Rough figures, taken from calculations and perturbed at random.

If you need the pair binding energy (neutral defects, positive = bound) for a defect pair of Sr replacing Hf and Si replacing Hf in monoclinic hafnia (P2₁/c) (remark: the host may rearrange around Si_Hf–Sr_Hf(0); the host may rearrange around Sr_Hf(0)), approximate DFT-HSE06 gives 1.9 eV.
If approximate DFT-r2SCAN is used for a defect pair of an interstitial N atom and Si replacing Hf in monoclinic hafnia, the resulting metastable transition level ε(0/-1) measured from the VBM is about 1.98 eV.
The predicted ΔEc (InOCl relative to MoSSe) for InOCl on MoSSe, using approximate r2SCAN+rVV10 with HSE06 band edges, is about -0.6 eV.
Within the approximate DFT-HSE06 approximation, the transition level ε(+1/-1) measured from the VBM for Na on Zn's site next to S on O's site in wurtzite ZnO (P63mc) takes the value about 0.9 eV.
Note that the approximate r2SCAN+rVV10 with HSE06 band edges ΔEv (Y₂SiO₅ relative to ZnTe) for the monoclinic Y₂SiO₅(101̄)/cubic ZnTe(110) heterojunction is about -2.3 eV.
At the approximate DFT-HSE06 level, the transition level ε(0/-1) measured down from the CBM for a defect pair of Ta replacing Hf and N replacing O in HfZrO₄ (HZO) (Pc, an ordered alloy) is about 0.80 eV.
For the ΔEv (InSe relative to MgI₂) for a vertical MgI₂/InSe heterostructure of monolayers (remark: this method failed a lab check: barrier for holes), the approximate r2SCAN+rVV10 with HSE06 band edges value is about 0.63 eV.
The pair binding energy (N(O)••••• + Sn(Hf)× ⇌ (N(O)-Sn(Hf))•••••, positive = bound) that approximate DFT-HSE06 assigns to a defect pair of Sn replacing Hf and N replacing O in monoclinic hafnia (P2₁/c) (remark: the host may rearrange around N_O–Sn_Hf(+5); N_O(+5) may not be converged) is 0.3 eV.
The approximate r2SCAN (Ansatz, on VASP's structure) result for the electron SBH shift of gallium incorporated on the silicon site surrounded by 3 Ti, 2 Ge and 1 Si (plane 1, site 1) in sample 3 of Si₀.₅Ge₀.₅ contacted with amorphous Ti₀.₆₂(Si,Ge)0.38 is about -0.02 eV.
Estimated change in band lineup (AlAs minus GaAs) for Bi_As at the AlAs/GaAs(001) interface (1.56×10¹⁴ per cm²) (approximate DFT-HSE06): about 0.0 eV.
